A fitted model's guesses for materials that may not exist

We ran ML-r²SCAN on the (0001) surface of Hf3C2Sn2 (space group R-3m, #166) and found that its vacuum work function is 5.07 eV.
We ran ML-r²SCAN on GdTiNbO6 (space group P4_2nm, #102) (300 K) and found that its isotope-pure lattice thermal conductivity (LTC) is 2.97 W/mK.
When Mg incorporated on the In sublattice in InSb (space group F-43m, #216) is calculated with ML-HSE06 (remark: further charges may be stable), the (0/1−) CTL above the VBM is 0.03 eV.
When the (0001) surface of Sr2Ga2I (space group P6_3/mmc, #194) is calculated with ML-r²SCAN, the vacuum work function is 3.29 eV.
We ran ML-r2SCAN+rVV10 on amorphous Hf80Sr16Si4 oxynitride with 70% N (remark: a learned potential made the glass) and found that its formation energy per atom is -2.23 eV per atom.
When a Ca3PN(110)/NdB3O6(10-1) stack is calculated with ML-r2SCAN+rVV10 with HSE06 band edges (remark: 4f levels left out), the valence band offset Ev(Ca3PN) − Ev(NdB3O6) is 4.76 eV.
When ZnSiAsP (space group Cc, #9) (300 K) is calculated with ML-r²SCAN, the isotope-pure lattice thermal conductivity (LTC) is 22.5 W/mK.
When Ge4As2Te7(0001)/Ir(100) is calculated with ML-r2SCAN+rVV10 (remark: this method failed a lab check), the work of separation per unit area is 2.53 J/m^2.